Approximate values from a learned model for materials that may not exist

With ML-DFT (r2SCAN), we obtain for Cs9In2GaAs6 in P2_1/c an isotopically pure average lattice thermal conductivity at 300 K (r2SCAN, BTE) of 0.254 W/(m·K). With ML-DFT (r2SCAN), we obtain for Ag8Ga8TeSe7S8 in P2/m (at 300 K) a lattice thermal conductivity without isotope scattering of 0.49 W/(m·K). With ML-r²SCAN+rVV10, we obtain for MgCdSn2P4 in I-42m (temperature: 300) an isotopically pure average lattice thermal conductivity at 300 K (r2SCAN, BTE) of 17.9 W/(m·K). With ML-DFT (r2SCAN), we obtain for SiAs4O12 in P21/c (temperature: 300) an isotopically pure average lattice thermal conductivity at 300 K (r2SCAN, BTE) of 7.4 W/(m·K).